Estimates, from a fitted model

For each compound: ML-estimated elastic modulus E [GPa]; ML-estimated total thermal conductivity [W/m·K]; ML-estimated atomic volume [Å³]; ML-estimated modulus of compression [gigapascals]
HfNbTaIrZrC5 [Fm-3m]: 386, 12.5, 11.7, 279
ZrC0.8O0.2: 381, 33.0, 12.8, 219
EuHo2NbO7: 201, 1.32, 13.2, 152
Co3Ga6Lu7MgNi: 124, 7.5, 19.1, 90
cubic Si0.47Sn0.53 [Fd-3m]: 96, 39.1, 27, 65
hexagonal CuLaSb [P63/mmc]: 101, 2.31, 25, 69
MnH5SN6: 26.9, 2.18, 10.5, 22.7
NaTbGe: 81, 1.86, 24, 51
Ti3GaCN: 311, 18.7, 12.1, 198
hexagonal Y0.85Tb0.15Si1.67 [P6/mmm]: 126, 15.3, 19.1, 91
NbSi: 296, 28.8, 15.3, 196
Ti2Nb3O2N3: 357, 13.5, 11.1, 247
Cs2Co3Al24: 100, 25.9, 19.1, 65
OAu5: 48.6, 16.8, 17.3, 112
Zn3SbN0.8827Li0.0273: 74, 2.84, 16.8, 79
Fe2MnSi0.4Ga0.6: 236, 7.9, 11.7, 174